Machine-learning estimates, not calculations

1. tetragonal Ba2SnO4(001)/cubic ScNiSb(100): ML-predicted r2SCAN+rVV10 ideal work of separation 1.12 J/m^2
2. tetragonal TiAl(110)/orthorhombic SrHfO3(010): ML-predicted r2SCAN+rVV10 (remark: this method failed a lab check: work of separation) ideal work of separation 1.85 J/m^2
3. hexagonal NiSb(10-11)/oP10-CrB4(100): ML-predicted r2SCAN+rVV10 ideal work of separation 3.89 J/m^2
4. α-Ti3SiC2(0001)/perovskite LaLuO3(001): ML-predicted r2SCAN+rVV10 (remark: this method failed a lab check: work of separation) ideal work of separation 2.41 J/m^2
5. sulvanite-type Cu3TaTe4(110)/cubic TiCoSb(100): ML-predicted r2SCAN+rVV10 ideal work of separation 1.15 J/m^2
6. fcc Au(110)/tetragonal TiH2(101): ML-predicted r2SCAN+rVV10 ideal work of separation 2.01 J/m^2
7. P42/mnm TaO2(100) on Fm-3m Na2O(111): ML-predicted r2SCAN+rVV10 (remark: this method failed a lab check: work of separation) ideal work of separation 0.43 J/m^2
8. rhombohedral PtTe(0001)/orthorhombic BaZnOS(110): ML-predicted r2SCAN+rVV10 (remark: this method failed a lab check: work of separation) ideal work of separation 0.64 J/m^2
9. orthorhombic Pd7Se4(110)/orthorhombic Cu3Ge(001): ML-predicted r2SCAN+rVV10 ideal work of separation 2.19 J/m^2
10. tetragonal PdS(001)/cubic ZnSe2(100): ML-predicted r2SCAN+rVV10 ideal work of separation 0.72 J/m^2
11. P4/mmm NbRu(111) on I4/mmm In(001): ML-predicted r2SCAN+rVV10 ideal work of separation 3.13 J/m^2
12. CsCl-type LiTl(110)/hexagonal Cr2AlC(0001): ML-predicted r2SCAN+rVV10 ideal work of separation 2.59 J/m^2
13. Fm-3m HoTe(100) on Fdd2 Sr3As4(110): ML-predicted r2SCAN+rVV10 (remark: this method failed a lab check: work of separation) ideal work of separation 0.89 J/m^2
14. monoclinic Pt3Si(110)/tetragonal MnAl(001): ML-predicted r2SCAN+rVV10 ideal work of separation 4.15 J/m^2
15. Ni(111) on top of wurtzite-structured GaN(10−10): ML-predicted r2SCAN+rVV10 (remark: this method failed its lab check) ideal work of separation 2.55 J/m^2
16. tetragonal ZrH2(101)/tetragonal Sn(101): ML-predicted r2SCAN+rVV10 ideal work of separation 1.72 J/m^2